Estimates for ideal, clean interfaces

formula; theory; remark; work of separation [J m⁻²]
trigonal PtTe2(0001) on top of orthorhombic Ta3N5(001); ML-r²SCAN+rVV10; this method failed a lab check: work of separation; 0.7
cubic Ta3Al2C(100) on top of tetragonal MoB(001); ML-r²SCAN+rVV10; -; 4.4
cubic ZrW2(110) on top of orthorhombic SrRuO3(010); ML-r²SCAN+rVV10; -; 4.8
orthorhombic SrNbO3(010) on top of hexagonal WC(10-10); ML-r²SCAN+rVV10; -; 3.3
tetragonal MoO2(100) on top of orthorhombic Sr2Ge(001); ML-r²SCAN+rVV10; this method failed a lab check: work of separation; 1.5
orthorhombic Co2Si(100) on top of orthorhombic Ti3B4(001); ML-r²SCAN+rVV10; -; 5.6
Ce(111) on MgTiO3(0001) (ilmenite structure); ML-r²SCAN+rVV10; this method failed a lab check: a work of adhesion's change between two substrates; 1.7
cubic Ag(111) on top of orthorhombic LaYO3(110); ML-r²SCAN+rVV10; this method failed a lab check: work of separation; 0.8
cubic Al(111) on top of tetragonal SeO2(100); ML-r²SCAN+rVV10; this method failed a lab check: work of separation; 2
rhombohedral ZnGeO3(0001) on top of orthorhombic Ag2SO4(001); ML-r²SCAN+rVV10; -; 0.7
cubic Mo(110) on top of tetragonal Ga2Te5(100); ML-r²SCAN+rVV10; this method failed a lab check: work of separation; 2.5
tetragonal Sr2Nb5O9(001) on top of cubic Ac(110); ML-r²SCAN+rVV10; -; 2.1
orthorhombic Ge2ON2(110) on top of orthorhombic BaSiN2(010); ML-r²SCAN+rVV10; -; 1.1
cubic NiSi2(111) on top of hexagonal NiSb(10-10); ML-r²SCAN+rVV10; -; 1.3
tetragonal Zr3Si(110) on top of cubic GaP(110); ML-r²SCAN+rVV10; this method failed a lab check: work of separation; 2.9
cubic TiRu(100) on top of rhombohedral SrCN2(01-12); ML-r²SCAN+rVV10; this method failed a lab check: work of separation; 1.2
Cmcm ZrSi(010) on P21212 Pd7Se4(100); ML-r²SCAN+rVV10; -; 2.6
P63/mmc CaIn2P2(10-10) on Pnnm InS(010); ML-r²SCAN+rVV10; -; 0.6
HfO2(011) [Pbca] on top of trigonal Rb2PtC2(10-10); ML-r²SCAN+rVV10; -; 0.9
hexagonal Ti5Si3(10-10) on top of cubic SrO(100); ML-r²SCAN+rVV10; this method failed a lab check: work of separation; 1.7
Pm-3m RuAl(110) on P21/m Nb2Se3(10-1); ML-r²SCAN+rVV10; -; 1.7
hexagonal Ti5Si3(10-10) on top of TaN(10-10) [P-6m2]; ML-r²SCAN+rVV10; -; 3.9
Fm-3m Ag(100) on I4/mmm Na2HgO2(110); ML-r²SCAN+rVV10; this method failed a lab check: work of separation; 0.8
hexagonal MgB2(10-10) on top of cubic BaZrO3(110); ML-r²SCAN+rVV10; this method failed a lab check: work of separation; 1.8